Rough figures, taken from calculations and perturbed at random

formula; system; theory; remark; result
4H-SiC; carbon antisite on the silicon site complexed with nitrogen at an interstitial site; approximate hybrid DFT (HSE06); "the host may rearrange around C_Si–N_i(+3); C_Si–N_i(+2) can rearrange into a lower defect; the host may rearrange around C_Si–N_i(+2); C_Si–N_i can rearrange into a lower defect"; (+3/+2) charge transition level above the VBM 0.41 eV
monoclinic ZrO2; fluorine replacing oxygen complexed with nitrogen replacing oxygen; approximate hybrid DFT (HSE06); "F_O–N_O(+6) may not be converged; F_O–N_O(+5) may not be converged"; (+6/+5) charge transition level above the VBM 0.99 eV
α-Al2O3; carbon replacing oxygen complexed with zinc replacing aluminum; approximate hybrid DFT (HSE06); "C_O–Zn_Al(-2) is lower with its parts further apart; C_O–Zn_Al(-3) has rearranged away from the named sites"; (-2/-3) charge transition level above the VBM 5.41 eV
monoclinic HfO2; nitrogen replacing oxygen complexed with silicon replacing hafnium; approximate hybrid DFT (HSE06); -; (+3/+2) charge transition level above the VBM 2.08 eV